Approximate values from a learned model (not simulated directly)

When Sr2GdBiO6(11-2) [#14] is calculated with ML-r2SCAN, the surface energy is 1.11 J/m2.
We ran ML-r²SCAN+rVV10 on Sr6Bi3P(011) [#71] and found that its surface energy is 0.59 J/m2.
We ran ML-r2SCAN on Ba3ScInSb4(010) [#9] and found that its surface energy is 0.52 J/m2.
We ran ML-r2SCAN on SrAu2Rh3(20-21) [#191] and found that its surface energy is 1.39 J/m2.
We ran ML-r2SCAN on Ta3Si(110) [#82] and found that its surface energy is 2.48 J/m2.
We ran ML-r2SCAN on Cu2SiO5(101) [#4] and found that its surface energy is 0.67 J/m2.
When PrLuO2I2(110) [#113] is calculated with ML-r2SCAN, the surface energy is 0.48 J/m2.
We ran ML-r2SCAN on NaO2(010) [#58] and found that its surface energy is 0.28 J/m2.
When SrCaNi(001) [#11] is calculated with ML-r²SCAN+rVV10, the surface energy is 0.38 J/m2.
When YSi2(107) [#141] is calculated with ML-r2SCAN, the surface energy is 0.67 J/m2.
We ran ML-r²SCAN+rVV10 on ordered K0.5Li1.5In2Te3(10-1) [#12] and found that its surface energy is 0.37 J/m2.
We ran ML-r2SCAN on Na4Zn3S5(210) [#62] and found that its surface energy is 0.46 J/m2.